Estimated by a model fitted to DFT

Si-I, Ca on Si's site next to interstitial Cl by ML-HSE06 -> neutral complex dissociation energy 1.82 eV
alpha-Al2O3 (R-3c), Zn-on-Al substitution with Ba substituting for Al as its nearest neighbour by ML-HSE06 -> binding energy for all-neutral constituents 1.07 eV
ferroelectric orthorhombic HfO2, nearest-neighbor pair of a K_i interstitial and C replacing an O atom by ML-estimated HSE06 (remark: shallow levels aren't counted) -> transition level for +5/+3 relative to the VBM 2.7 eV
wurtzite GaN, B on Ga's site next to Ni on Ga's site by ML-estimated HSE06 -> binding energy (positive if they attract) (Fermi level at mid-gap) 0.1 eV